A fitted model's guesses:

ML-r2SCAN run on Sr2BeSiF2 (space group P63/mmc) finished: estimated V(dE_g/dV) = -0.2 eV
ML-r2SCAN run on MgBe2Zn2Se3O2 (space group I-4) finished: elastic constant C66 = 56 GPa
ML-r2SCAN run on Hf5Ti2V4Pb2C8 (space group P-4m2) finished: density of states at the Fermi level = 0.38 per eV per atom
ML-r2SCAN run on YPd5Si (space group P4/mmm) finished: average interband dielectric loss factor ε″ over the 800–2500 nm band = 14
ML-r2SCAN+rVV10 run on C12H4Br4O2 (space group P21/c) finished: cohesive energy = 5.2 eV atom⁻¹
ML-r2SCAN+U+rVV10 run on NiU2O7 (space group Pc) finished: energy gain of the FM state over the most stable alternative spin configuration = -3 meV per magnetic atom
ML-r2SCAN+rVV10 run on D88 Ti5Si3(0001) grown on α-W(110) finished: Φ(Ti5Si3) − Φ(W) = -1.5 eV
ML-r2SCAN run on AcB5O9 (space group P21/c) finished: IIR of the strongest band = 1931 km/mol